## CaAg2 (P63/mmc)
ML-r²SCAN results
resistivity at 300 K: 10 μΩ cm

## ScS3 (P-421m), vacant S site (Va_S)
ML-r2SCAN with HSE06 band edges results
remark: further charges may be stable
transition level above valence band (0/-1): 1.7 eV

## CaIrGe (P4/nmm), neutral Ge vacancy, Ge-rich
ML-r²SCAN results
formation energy: 3.2 eV

## InP/Ga0.0625In0.9375P interface grown on InP(110)
ML-HSE06 + SOC results
remark: this method failed a lab check
electron barrier from the first layer into the second: 0.0 eV

## 65.9TiO2-10.8Sc2O3-9La2O3-14.4SiO2 glass (mol%)
ML-r²SCAN results
remark: a learned potential made the glass
formation energy: -3.2 eV/atom

## PbSnO3/La0.5Bi0.5ScO3 on SrHf0.75Ti0.25O3(001)
an ML model of a dielectric-dependent hybrid + SOC results
remark: this method failed a lab check
hole barrier from the first layer into the second: -0.1 eV

## Sn4In (Imma), (107) surface
ML-r²SCAN results
surface energy: 0.4 J/m²

## Be3Cl2F4(001) surface (I4/mmm)
ML-r²SCAN results
surface energy: 0.1 J/m²